Machine-learning estimates, not calculations

| Formula | Space group | Case | Theory | Result |
|---|---|---|---|---|
| wurtzite zinc monoxide | P6_3mc | Mg–Sc complex (Mg_Zn–Sc_Zn) | estimated HSE06 hybrid DFT | binding energy Eb (neutral pair from neutral constituents, > 0 is attractive) 0.02 eV |
| ferroelectric orthorhombic hafnium(IV) oxide | - | I–K complex (I_O–K_i) | ML-predicted HSE06 hybrid DFT | binding energy Eb (I_O⁻¹ + K_i⁻¹ ⇌ (I_O–K_i)⁻², > 0 is attractive) 0.57 eV |
| hexagonal lanthanum sesquioxide | P-3m1 | Te–Zr complex (Te_O–Zr_La) | ML-predicted HSE06 hybrid DFT | binding energy Eb (Te_O⁺² + Zr_La⁺¹ ⇌ (Te_O–Zr_La)⁺³, > 0 is attractive) 0.75 eV |
| diamond-cubic germanium | - | Be–F complex (Be_i–F_i) | ML-HSE06 hybrid DFT | binding energy Eb (Fermi energy at mid-gap, > 0 is attractive) 1.07 eV |
| alpha-quartz silicon(IV) oxide | - | Al–Fe complex (Al_Si–Fe_Si) | ML-estimated HSE06 hybrid DFT | binding energy Eb (Al_Si⁰ + Fe_Si⁰ ⇌ (Al_Si–Fe_Si)⁰, > 0 is attractive) 1 eV |
| bixbyite In2O3 | Ia-3 | Cu on In's site next to Te on O's site | ML-estimated HSE06 hybrid DFT | binding energy Eb (Cu_In⁺¹ + Te_O⁺⁴ ⇌ (Cu_In–Te_O)⁺⁵, > 0 is attractive) 3.77 eV |
| cubic indium monophosphide | F-43m | F–vacancy complex (F_P–V_In) | estimated HSE06 hybrid DFT | binding energy Eb (F_P⁺² + V_In⁻² ⇌ (F_P–V_In)⁰, > 0 is attractive) 2.58 eV |
| 2H-moly disulfide | - | Al–Ni complex (Al_Mo–Ni_Mo) | ML-estimated HSE06 hybrid DFT | binding energy Eb (neutral pair from neutral constituents, > 0 is attractive) 0.26 eV |
| diamond (carbon) | - | defect pair of a substitutional S atom and a substitutional vanadium atom | ML-HSE06 hybrid DFT | binding energy Eb (S_C⁰ + vanadium_C⁰ ⇌ (S_C–vanadium_C)⁰, > 0 is attractive) 2.24 eV |
| anatase titanium(IV) oxide | I4_1/amd | F–La complex (F_O–La_Ti) | estimated HSE06 hybrid DFT | binding energy Eb (Fermi energy at mid-gap, > 0 is attractive) 0.17 eV |
| ceria (CeO2) | Fm-3m | Mn on Ce's site next to interstitial C | ML-predicted HSE06 hybrid DFT | binding energy Eb (Mn_Ce⁺² + C_i⁺⁴ ⇌ (Mn_Ce–C_i)⁺⁶, > 0 is attractive) -0.02 eV |
| wurtzite gallium mononitride | - | Mg–Zr complex (Mg_Ga–Zr_Ga) | ML-HSE06 hybrid DFT | binding energy Eb (Mg_Ga⁻¹ + Zr_Ga⁺¹ ⇌ (Mg_Ga–Zr_Ga)⁰, > 0 is attractive) 0.54 eV |